Q: What does ML-r2SCAN meta-GGA give for ordered Ti2.5Zr2.5Ge3 (#38)?
A: The compression modulus is 136 GPa.

Q: What does ML-r2SCAN meta-GGA give for a pair of Pt_Bi and Bi_Pt antisite defects in BiPtZr (#139) (charge: 0)?
A: The swap energy ΔE_swap for two nearby atoms is 2.42 eV.